Estimated by a model fitted to DFT

Crystal & Theory & Remark & Ideal work of separation [J/m^2] \\
\hline
cubic BaNbO$_3$(110) grown on hexagonal V$_2$AlC(0001) & ML-r²SCAN+rVV10 & - & 2.4 \\
cubic LaMg(100) grown on rhombohedral RbTbSe$_2$(10$\bar{1}$4) & ML-r²SCAN+rVV10 & this method failed a lab check: work of separation & 1 \\
cubic PdCu$_3$(100) grown on tetragonal Ta$_2$B(001) & ML-r²SCAN+rVV10 & - & 4.7 \\
cubic PdAs$_2$(100) grown on monoclinic Li$_3$TaO$_4$(001) & ML-r²SCAN+rVV10 & this method failed a lab check: work of separation & 0.7 \\
Mg(0001) on MgB-ended MgB2(10−14) (aluminium diboride structure) & ML-r²SCAN+rVV10 & this method has passed no lab check, and failed one on pairs that react & 1.7 \\
cubic CoSi$_2$(111) grown on cubic Li(111) & ML-r²SCAN+rVV10 & - & 2.4 \\
cubic LuIr$_2$(100) grown on cubic Li(100) & ML-r²SCAN+rVV10 & - & 2.8 \\
orthorhombic RuB$_2$(100) grown on tetragonal Zr$_3$GeO$_8$(101) & ML-r²SCAN+rVV10 & this method failed a lab check: work of separation & 2.2 \\
cubic Sr$_3$BiN(100) grown on tetragonal Ca$_4$As$_2$O(001) & ML-r²SCAN+rVV10 & - & 0.9 \\
hexagonal Ru$_7$B$_3$(11$\bar{2}$0) grown on tetragonal IrO$_2$(110) & ML-r²SCAN+rVV10 & - & 3.2 \\
monoclinic PbTi$_3$O$_7$(101) grown on orthorhombic YCuS$_2$(001) & ML-r²SCAN+rVV10 & - & 0.5 \\
cubic Ca(111) grown on cubic LiGa(111) & ML-r²SCAN+rVV10 & - & 1.1 \\
monoclinic TaAs$_2$(20$\bar{1}$) grown on cubic Ti$_3$AlN(110) & ML-r²SCAN+rVV10 & - & 3.6 \\
Im-3m Cr(111) on Pnma TiSi(001) & ML-r²SCAN+rVV10 & - & 3.2 \\
R-3m NaHoS2(10-14) on F-43m AgI(110) & ML-r²SCAN+rVV10 & - & 0.4 \\
tetragonal Ni$_3$P(100) grown on cubic NdSb(100) & ML-r²SCAN+rVV10 & - & 2.3 \\
tetragonal TaO$_2$(110) grown on cubic ScPt(110) & ML-r²SCAN+rVV10 & - & 1.9 \\
cubic PdSb$_2$(110) grown on orthorhombic Pd$_2$B(010) & ML-r²SCAN+rVV10 & - & 2.3 \\
tetragonal MnPd(001) grown on rhombohedral Sr$_2$NI(0001) & ML-r²SCAN+rVV10 & this method failed a lab check: work of separation & 0.6 \\
Pm-3m RuAl(110) on I4/mmm CsAuCl3(112) & ML-r²SCAN+rVV10 & this method failed a lab check: work of separation & 1.5 \\
orthorhombic IrSi(101) grown on hexagonal YSi$_2$(10$\bar{1}$1) & ML-r²SCAN+rVV10 & - & 2.6 \\
tetragonal Sn(100) grown on orthorhombic TlF$_3$(010) & ML-r²SCAN+rVV10 & this method failed a lab check: work of separation & 2.4 \\
hexagonal NbAu$_2$(10$\bar{1}$1) grown on cubic Mg$_2$GeO$_4$(110) & ML-r²SCAN+rVV10 & this method failed a lab check: work of separation & 2 \\
orthorhombic IrGe(001) grown on hexagonal LaZn$_5$(10$\bar{1}$0) & ML-r²SCAN+rVV10 & - & 3.1 \\
cubic YAg(111) grown on hexagonal SrAg$_5$(0001) & ML-r²SCAN+rVV10 & - & 2.1 \\
cubic NdZn(100) grown on hexagonal MoTe$_2$(0001) & ML-r²SCAN+rVV10 & this method failed a lab check: work of separation & 1.3 \\
cubic BaO(100) grown on orthorhombic Bi$_2$SiO$_5$(110) & ML-r²SCAN+rVV10 & - & 1 \\
cubic YRh$_2$(110) grown on monoclinic Zn$_3$Mo$_2$O$_9$(001) & ML-r²SCAN+rVV10 & this method failed a lab check: work of separation & 2.3 \\
AgMg(110) on polar orthorhombic hafnia-type ZrO$_2$(100) & ML-r²SCAN+rVV10 & this method failed a lab check: a work of adhesion's change between two substrates & 1 \\
Ag(001) on N-ended Ti$_3$AlN(001) & ML-r²SCAN+rVV10 & this method has passed no lab check, and failed one on pairs that react & 1.9 \\
cubic SrHg(111) grown on hexagonal NbB$_2$(0001) & ML-r²SCAN+rVV10 & - & 2.6 \\
orthorhombic YSi(001) grown on cubic TaN(100) & ML-r²SCAN+rVV10 & - & 1.7 \\